formula, symmetry, case, theory, remark, charge-state transition level (0/-) referenced to the VBM [eV]
TbPtSb, F-43m, C on Sb's site, ML-r²SCAN with HSE06 band edges, further charges may be stable; 4f levels left out, 0.01
O8SiZr3, I-42m, Pr_Zr center, ML-r²SCAN with HSE06 band edges, further charges may be stable; 4f levels left out, 0.76
YOF, P21/c, Co on Y's site, ML-hybrid DFT (HSE06), further charges may be stable, 2.15
Ca2MgO3, P-3m1, C_O center, ML-r²SCAN with HSE06 band edges, further charges may be stable, 3.35
As6Na2Si7, P21/m, Al_Si center, ML-r²SCAN+rVV10 with HSE06 band edges, further charges may be stable, 0.09
Mg2S3Sr, P-3m1, Mg_S center, ML-r²SCAN with HSE06 band edges, further charges may be stable, 3.25
SiSeS, P21/c, Mg on Si's site, ML-r²SCAN+rVV10 with HSE06 band edges, further charges may be stable, 1.35
double perovskite Ca3O6Te, -, Cl_O center, ML-hybrid DFT (HSE06), further charges may be stable, 4.07
Hf2N2Se, P63/mmc, Co_Hf center, ML-hybrid DFT (HSE06), further charges may be stable, 0.00
In2MgS4, Fd-3m, Co_Mg center, ML-hybrid DFT (HSE06), further charges may be stable, 2.61
As6Ba4MgSi2, Fddd, Vac_Mg center, ML-DD-RSH-CAM, further charges may be stable, 0.32
ordered NaGaSe0.5S1.5, C2, Vac_Ga center, ML-r²SCAN with HSE06 band edges, further charges may be stable, 1.46
As2InN3, Cmc21, Vac_As center, ML-r²SCAN with HSE06 band edges, further charges may be stable, 1.20
GaO4Ta, P2/c, Ge_Ta center, ML-r²SCAN with HSE06 band edges, further charges may be stable, 1.11
ordered Hg0.25Zn0.75Te, Pmn21, I_Te center, ML-r²SCAN+rVV10 with HSE06 band edges, further charges may be stable, 1.44
GaN4Y3, P-43m, N_i center, ML-r²SCAN with HSE06 band edges, further charges may be stable, 1.59